Rough figures, taken from calculations and perturbed at random.

As for P-31m CdAs2O6(10-11) on P-3m1 HfS2(0001), the band offset VBM(CdAs₂O₆) − VBM(HfS₂) with approximate r2SCAN+rVV10 with HSE06 band edges comes out at -2.3 eV.
The predicted band offset VBM(Li₂AgSb) − VBM(SnO₂) for the cubic Li₂AgSb(110)/tetragonal SnO₂(100) interface, using approximate r2SCAN+rVV10 with HSE06 band edges, is about 3.29 eV.
For the B3 AlSb(100)/defect chalcopyrite ZnAl₂Te₄(100) interface, the band offset VBM(AlSb) − VBM(ZnAl₂Te₄) at the approximate r2SCAN+rVV10 with HSE06 band edges level of theory is about 0.5 eV.
System: P4/nmm NdOCl(001) on Fm-3m Li2Se(110) (remark: 4f levels left out); functional: approximate r2SCAN+rVV10 with HSE06 band edges; band offset VBM(NdOCl) − VBM(Li₂Se): -2.03 eV.
What does approximate r2SCAN+rVV10 with HSE06 band edges give for the band offset VBM(Cu₂ZnGeSe₄) − VBM(Sb₂S₃) of the tetragonal Cu₂ZnGeSe₄(001)/orthorhombic Sb₂S₃(100) interface? 0.93 eV.
For the cubic SrF₂(110)/sulvanite-type Cu₃TaTe₄(110) interface, we find the approximate r2SCAN+rVV10 with HSE06 band edges band offset VBM(SrF₂) − VBM(Cu₃TaTe₄) to be about -4.44 eV.
This section concerns the orthorhombic SrV₂O₆(101)/cubic LaAlO₃(110) interface, whose band offset VBM(SrV₂O₆) − VBM(LaAlO₃) in approximate r2SCAN+rVV10 with HSE06 band edges is about -0.47 eV.
Within approximate r2SCAN+rVV10 with HSE06 band edges, the band offset VBM(ZnAs) − VBM(GeAsSe) for the orthorhombic ZnAs(100)/orthorhombic GeAsSe(001) interface comes to about 0.7 eV.
Entry for the orthorhombic In₄Se₃(010)/tetragonal CsN₃(110) interface: approximate r2SCAN+rVV10 with HSE06 band edges band offset VBM(In₄Se₃) − VBM(CsN₃) = -0.20 eV.
This section concerns Pnma GeS(100) on P63/mmc MoTe2(0001), whose band offset VBM(GeS) − VBM(MoTe₂) in approximate r2SCAN+rVV10 with HSE06 band edges is 0.20 eV.
Approximate r2SCAN+rVV10 with HSE06 band edges predicts the band offset VBM(Ca₂Ta₂O₇) − VBM(GdTaO₄) for the cubic pyrochlore Ca₂Ta₂O₇(100)/M'-type GdTaO₄(001) interface (remark: 4f levels left out) to be about 0.56 eV.
With approximate r2SCAN+rVV10 with HSE06 band edges, the band offset VBM(CeO₂) − VBM(Bi₂Ti₄O₁₁) for the cubic CeO₂(111)/α-Bi₂Ti₄O₁₁(201) interface is about -0.1 eV.
